ML estimates for real and hypothetical materials (not first-principles results).

## Ag<sub>3</sub>Zr electrode on amorphous Al<sub>2</sub>O<sub>3</sub>
ML-r²SCAN results
remark: a learned potential made the glass; this method failed a lab check
effective work function: 3.94 eV

## monoclinic MgSiTe3 in P21/c
ML-r2SCAN+rVV10 results
effective hole mass: 0.94 m₀

## amorphous gallium-tellurium-selenium-sulfur (13 at.% Ga, 40 at.% Te, 12 at.% Se and 35 at.% S)
an ML model of a learned potential results
density: 4.50 g/cm^3

## double-layer NbMoS<sub>4</sub>
ML-r2SCAN+rVV10 results
remark: this method failed a lab check
work of separation: 0.379 J m⁻²

## BaMg<sub>2</sub>Au<sub>2</sub>Sn<sub>2</sub> in R-3m, #166
ML-r²SCAN results
shear modulus μ: 26.8 GPa

## Zr6AuGa in R-3
ML-r²SCAN results
shear modulus μ: 50 GPa

## amorphous gallium-antimony-selenium (12 at.% Ga, 10 at.% Sb and 78 at.% Se)
ML-r2SCAN+D3 results
remark: a learned potential made the glass
per-atom formation energy: -0.15 eV/atom

## PtBi<sub>2</sub> in Pc, #7, (010) slab
an ML model of the study of adsorption in HSE06+D4 (starting from r2SCAN's structures) results
ΔE<sub>ads</sub> of H (HSE06-D4): -0.03 eV

## junction between CaSnO<sub>3</sub> and CaHf<sub>0.25</sub>Sn<sub>0.75</sub>O<sub>3</sub> (substrate: LSAT(001))
an ML model of a dielectric-dependent hybrid+SOC results
remark: this method failed a lab check
conduction band offset (CaHf<sub>0.25</sub>Sn<sub>0.75</sub>O<sub>3</sub> relative to CaSnO<sub>3</sub>): 0.70 eV

## MgNb<sub>16</sub>Ni<sub>7</sub>O<sub>48</sub> in Amm2, #38, (100) slab
ML-RPBE results
adsorption energy of atomic chlorine at the GGA-RPBE level: 0.13 eV

## Ta<sub>6</sub>GaSb in Pm-3, #200
ML-GGA-PBEsol results
bulk modulus B: 199 GPa

## HfPo<sub>2</sub>O<sub>6</sub> in P4<sub>2</sub>/mnm, #136, (100) slab
ML-r2SCAN+rVV10 results
surface energy per unit area: 0.87 J m⁻²

## hexagonal NbN(10-10) deposited on Li<sub>3</sub>PO<sub>4</sub>(101)
ML-r2SCAN+rVV10 results
remark: this method failed a lab check
work of separation: 0.63 J m⁻²

## Sn(100) bonded to WO<sub>3</sub>(010) (monoclinic tungsten trioxide type)
ML-r2SCAN+rVV10 with HSE06 band edges results
φ<sub>Bn</sub>: 0.01 eV

## Sb<sub>4</sub>As<sub>2</sub>S<sub>3</sub> in P-3m1, #164, (0001) slab
ML-r2SCAN+rVV10 results
surface energy per unit area: 0.16 J m⁻²

## amorphous germanium-antimony-tellurium (26 at.% Ge, 19 at.% Sb and 55 at.% Te)
ML-r2SCAN+D3 results
remark: a learned potential made the glass
estimated E<sub>g</sub> (without band tails): 0.95 eV

## amorphous (Ti<sub>0.54</sub>Ge<sub>0.46</sub>)O<sub>2</sub>
ML-r2SCAN with HSE06's shift results
remark: a learned potential made the glass; this method failed a lab check
estimated Tauc gap: 4.38 eV

## Hg<sub>2</sub>Ge<sub>2</sub>AsP<sub>3</sub> in C2, #5, Li atom occupying a Hg lattice site, under the most favorable growth conditions for the defect
ML-r2SCAN with HSE06 band edges results
remark: further charges may be stable
ΔH<sub>f</sub> (E<sub>F</sub> = E<sub>VBM</sub> + E<sub>g</sub>/2): 0.51 eV

## Bi<sub>2</sub>Te<sub>3</sub> monolayer on a Ta(110) electrode
ML-r2SCAN+rVV10 results
energy per unit area to separate the interface into unrelaxed slabs: 3.82 J m⁻²

## amorphous Si-Mg-Nb-O (cation ratio Si:Mg:Nb = 69:22:9)
ML-r2SCAN with HSE06's shift results
remark: a learned potential made the glass; this method failed a lab check
estimated Tauc gap: 4.84 eV

## a-SiO<sub>2</sub>/a-HfO<sub>2</sub> interface with Ac–Ti oxide interlayer (cation ratio 50:50)
ML-r²SCAN results
remark: a learned potential made the glass; this method failed a lab check; the HfO2 is largely crystalline
V<sub>t</sub> shift: -0.376 V

## NaSb3O8 in P21/c
ML-HSE06 results
high-frequency dielectric constant: 3.61

## LaRu<sub>2</sub>Al<sub>20</sub> in Fd-3m, #227, neutral Ru-site vacancy, Ru-rich
ML-r²SCAN results
defect formation energy: 3.51 eV

## Cu<sub>2</sub>CdSnSe<sub>2</sub>S<sub>2</sub> in C2, #5, Li atom occupying a Cd lattice site
ML-HSE06 results
remark: further charges may be stable
(0/-1) acceptor level above the valence band: 0.05 eV

## KGa3 in I-4m2, (001) surface
ML-r2SCAN+rVV10 results
valence band maximum below the vacuum level: 2.87 eV

## NiAl(110) on MgTiO3(10−14) (ilmenite structure)
ML-r2SCAN+rVV10 results
remark: this method failed a lab check
work of separation: 0.97 J m⁻²

## junction between InAlAs (43.75% In) and InGaAs (87.5% In) (substrate: GaSb(001))
ML-HSE06+SOC results
remark: this method failed a lab check
conduction band offset (In<sub>0.875</sub>Ga<sub>0.125</sub>As relative to In<sub>0.4375</sub>Al<sub>0.5625</sub>As): -0.69 eV

## Pb<sub>2</sub>NiO<sub>3</sub>(TeO<sub>3</sub>) in R3, #146
ML-HSE06 results
static dielectric constant κ: 28.9

## Ba<sub>4</sub>PtTi<sub>3</sub>O<sub>12</sub> in R-3m, #166
ML-r²SCAN results
effective mass of electrons: 2.14 m₀

## HfGa<sub>3</sub>/SiGe(100) Schottky junction
ML-r2SCAN with HSE06 band edges results
remark: this method failed a lab check
φ<sub>Bn</sub>: 0.54 eV

## Ag<sub>2</sub>GeS<sub>3</sub> in Pc, #7
ML-r²SCAN results
remark: without LO-TO splitting
highest optical phonon frequency at Γ: 415 cm⁻¹

## Fm-3m Cu(111) on Fd-3m MgAl2O4(100)
ML-r2SCAN+rVV10 with HSE06 band edges results
remark: this method failed a lab check
φ<sub>Bn</sub>: 3.12 eV